Estimated by a model fitted to DFT

{"formula": "polar orthorhombic HfO2", "case": "Ag_Hf-Ag_Hf complex", "xc": "estimated HSE06", "defect-pair binding energy for Ag_Hf(-2) + Ag_Hf(-2) → Ag_Hf–Ag_Hf(-4) [eV]": 0.24}
{"formula": "silicon", "case": "complex of P on the Si site and an extra, interstitial H atom", "xc": "surrogate HSE06", "complex binding energy, P_Si(+1) + H_i(+1) → P_Si–H_i(+2) [eV]": -0.48}
{"formula": "α-Al2O3", "case": "substitutional Mg on the Al site immediately neighbouring one Mn atom in an interstitial position", "xc": "ML-predicted HSE06", "binding energy (positive if they attract) (Mg_Al(-1) + Mn_i(+4) → Mg_Al–Mn_i(+3)) [eV]": 2.17}
{"formula": "β-Ga2O3", "case": "first-neighbour pair formed by the Na-on-Ga substitution and a single Fe atom replacing Ga", "xc": "ML-HSE06", "charge-neutral pair binding energy [eV]": 0.47}